Within ML-r2SCAN+rVV10, silver indium gallium telluride (Ag2InGaTe4) [No. 82] (at T = 300 K) is found to have a lattice thermal conductivity without isotope scattering of 1.50 W/mK.